Estimated by a model fitted to DFT

rhombohedral trifluoride-structured aluminum fluoride (10$\bar{1}$0) with a lanthanum(001) overlayer; ML-estimated r2SCAN+rVV10 (remark: this method failed a lab check: a work of adhesion's change between two substrates); ideal work of separation (W$_{sep}$) 1.35 J m⁻²
P63/mcm Zr5Al3C(10-10) on P63/mmc Zr3Al3C5(0001); ML-estimated r2SCAN+rVV10; separation work 2.55 J m⁻²